Calculated results with some random noise added

approximate hybrid DFT (HSE06) predicts that the complex formed by a cadmium monovacancy and a cadmium monovacancy in sphalerite-type CdTe (remark: v_Cd–v_Cd(0) can rearrange into a lower defect; the host may rearrange around v_Cd–v_Cd(0); v_Cd–v_Cd can rearrange into a lower defect) has a transition level ε(0/-2) measured down from the CBM of 0.76 eV.
approximate hybrid DFT (HSE06) gives interstitial H next to interstitial N in wurtzite AlN [P63mc] (remark: H_i–N_i(-4) may not be converged) a transition level ε(-2/-4) measured down from the CBM of 0.5 eV.